These notes report only estimates from a machine-learned model of what the named methods would give, not calculations or measurements. Some random noise has been added.

This section concerns substitutional C at the interface that SiGe(001) forms with IrSi (remark: an idealized interface), whose dopant segregation energy (best interface site relative to the semiconductor interior, negative if the interface is preferred) in surrogate r2SCAN is 0.1 eV.
Method: surrogate r2SCAN; property: interfacial segregation energy; structure: a substitutional N atom at the SiGe(001) face beneath a layer of LuSi (remark: an idealized interface); value: -2.0 eV.
For reference, the surrogate r2SCAN dopant segregation energy for S at a site normally held by Si in the interfacial region of Ca/Si(001) (remark: an idealized interface) is -4.4 eV.
For the N_Si substitutional defect at the interface between Pb and SiGe(110) (remark: an idealized interface), the best-site segregation energy (interface minus semiconductor interior) at the surrogate r2SCAN level of theory is -2.01 eV.
System: substitutional As at the junction of Ni3Ge and SiGe(001) (remark: an idealized interface); functional: surrogate r2SCAN; bulk-to-interface transfer energy (dopant energy at the best interface site minus that in the semiconductor): about -1.2 eV.
We consider a single B interstitial at the amorphous Ho0.7Si0.3O1.41N0.16/Ge(001) interface (remark: an idealized interface; a learned potential made the glass), for which the surrogate r2SCAN interfacial segregation energy (energy at the preferred interface site, taking the semiconductor interior as zero) is about -3.9 eV.
Entry for the HfGe/Si(111) interface with a single Ni interstitial (remark: an idealized interface): surrogate r2SCAN best-site segregation energy (interface minus semiconductor interior) = -1.89 eV.
The bulk-to-interface transfer energy (dopant energy at the best interface site minus that in the semiconductor) that surrogate r2SCAN assigns to substitutional As on the Si site at the buried interface of PtSi-covered SiGe(110) (remark: an idealized interface) is -1.15 eV.
The surrogate r2SCAN value of the segregation energy (energy change on moving the dopant from inside the semiconductor to its most stable interface site) for the Zn-on-Si substitution sitting between the RhGe film and the Si(001) surface (remark: an idealized interface) is -2.0 eV.
For the NbCrN (relaxed from COD 1528599)/Si(001) interface with a substitutional Ga atom (remark: an idealized interface), the interface segregation energy at the surrogate r2SCAN level of theory is about -0.70 eV.
For the TaRu/Ge(001) interface with a single Mg atom replacing Ge (remark: an idealized interface), we find the surrogate r2SCAN interface segregation energy (lowest-energy interface site minus semiconductor bulk site) to be -3.07 eV.
The value we adopt for the surrogate r2SCAN dopant segregation energy (best interface site relative to the semiconductor interior, negative if the interface is preferred) of one C atom in an interstitial position at an interface site in the Pb/Si(001) stack (remark: an idealized interface) is -1.9 eV.
[surrogate r2SCAN] The segregation energy (best interface site versus semiconductor bulk, negative values favour pile-up) for NiSi2 on Ge(111) with an extra W atom between lattice sites at the interface (remark: an idealized interface) is about -4.6 eV.
For a substitutional B atom at the Si(110) face beneath a layer of V3Pd (relaxed from COD 1523039) (remark: an idealized interface), surrogate r2SCAN gives the dopant segregation energy (best interface site relative to the semiconductor interior, negative if the interface is preferred) as about -0.7 eV.
